Estimates only: a machine-learned model predicted what each named method would give, and no value below is a calculation or measurement. Some random noise has been added.

ML-r2SCAN bulk-to-interface segregation energy for Be substituting for Si in the interfacial region of Ir2Si/Si(111) (remark: an idealized interface): -2.1 eV.
Result for a pair of adjacent defects in ZrO2 comprising substitutional Si on the Zr site and H substituting for O (remark: all defects neutral), ML-HSE06 level, pair binding energy: 0.3 eV.
ML-HSE06 | Pd at a site normally held by Ti with one Zn atom in place of a host Ti atom as its nearest neighbour in tetragonal SrTiO3 | association energy (energy released on pairing, with all species neutral) | about 0.6 eV
Based on ML-r2SCAN, the minimum segregation energy (interface minus semiconductor interior, at the most favourable site) for an interface between TaB2 (AlB2 type) and Si(111) containing one Zr atom in an interstitial position (remark: an idealized interface) is estimated at -1.68 eV.
Evaluating the binding energy (drop in energy from two distant neutral defects to one neutral pair) for the B interstitial as a nearest neighbour of S on the As sublattice in In0.5Ga0.5As, with In and Ga in alternate (001) planes (the real alloy is mostly random) with ML-HSE06 gives 0.95 eV.
Note that the ML-r2SCAN best-site segregation energy for a substitutional As atom at the interface between Ir2Si and Ge(001) (remark: an idealized interface) is -0.9 eV.
System: Pb(111) in contact with B-ended VB2(0001) (aluminium diboride structure) across an interface containing Cl at 5.8 atoms per nm² (remark: this method has passed no lab check, and failed one on pairs that react); functional: ML-r2SCAN+rVV10; relaxed separation work (lower of the values for leaving the impurity on the film or on the substrate): about 0.56 J/m².
Checked the ML-HSE06 pair stabilization energy (energy saved by combining two neutral defects into a neutral complex) for the first-neighbour pair formed by substitutional Pt on the Ge site and the Hf interstitial in germanium and got about 1.8 eV.
Note on substitutional Mg on the Ge site at the interface between Na and Ge(111) (remark: an idealized interface): energy of segregation (dopant at the optimal interface site minus dopant in the semiconductor) with ML-r2SCAN is -0.4 eV.
The short answer is that the ML-r2SCAN segregation energy (best interface site versus semiconductor bulk, negative values favour pile-up) for the C_i defect at the boundary between Si(111) and a film of NbAl3 (remark: an idealized interface) is -2.9 eV.
For a system consisting of a pair of adjacent defects in CeO2 (Fm-3m) comprising an empty Ce lattice site and the Si_O substitutional defect, the ML-HSE06 association energy (energy released on pairing, with all species neutral) is 6.7 eV.
Here the segregation energy (negative when the best interface site is more stable than a site inside the semiconductor) for the Ag interstitial at the interface between amorphous Ca0.8Ge0.2O1.2 and SiGe(001) (remark: an idealized interface; a learned potential made the glass) is given by ML-r2SCAN as -1.26 eV.
Note on the first-neighbour pair formed by Pd at a site normally held by Si and substitutional Mg on the Si site in Si3N4: pair stabilization energy (energy saved by combining two neutral defects into a neutral complex) with ML-HSE06 is 1.3 eV.
The predicted neutral complex binding energy for the first-neighbour pair formed by interstitial Al and substitutional H on the S site in ZnS (F-43m), using ML-HSE06, is 3.3 eV.
The ML-HSE06 functional places the pairing energy (isolated neutral defects minus neutral pair, positive if bound) for the vanadium interstitial and an interstitial Fe atom in adjacent positions in the ZnTe lattice at about 2.51 eV.
